According to ML-r2SCAN with HSE06 band edges, the N_O defect in SrCa4O5 in C2/m (growth conditions giving the lowest defect formation energy) (remark: further charges may be stable) has a formation energy (EF = Eg/2) of 1.0 eV. According to an ML model of the study of a defect (r2SCAN, against HSE06's band edges), the Fe_i defect in scandium pyrosilicate (Sc2Si2O7) in Fd-3m (remark: further charges may be stable) has a defect formation energy E_f (EF at midgap, most favorable chemical potentials) of 4.6 eV. According to ML-r2SCAN with HSE06 band edges, Si on P's site in Cd2GeP4 in Pnma (in the growth that favours it most) (remark: further charges may be stable) has a formation energy (EF = Eg/2) of 0.9 eV. At the ML-r2SCAN with HSE06 band edges level, As on Se's site in BaB2Se6 in Cmce (in the growth that favours it most) (remark: further charges may be stable) shows a formation energy (EF = Eg/2) of 1.3 eV. According to ML-r2SCAN+rVV10 with HSE06 band edges, the Se_i defect in LiGeSeS in P1 (growth conditions giving the lowest defect formation energy) (remark: further charges may be stable) has a formation energy (EF = Eg/2) of 1.3 eV. According to ML-r2SCAN with HSE06 band edges, O on N's site in Sr3GaN3 in P63/m (in the growth that favours it most) (remark: further charges may be stable) has a formation energy (EF = Eg/2) of -0.1 eV. According to ML-r2SCAN with HSE06 band edges, the V_Cd defect in Cd2Sn3O8 in C2/m (growth conditions giving the lowest defect formation energy) (remark: further charges may be stable) has a formation energy (EF = Eg/2) of 4.1 eV. According to an ML model of the study of a defect (r2SCAN, against HSE06's band edges, with one trapped carrier's self-interaction removed), interstitial H in Bi12SnO20 in I23 (remark: further charges may be stable) has a defect formation energy E_f (EF at midgap, most favorable chemical potentials) of 0.2 eV.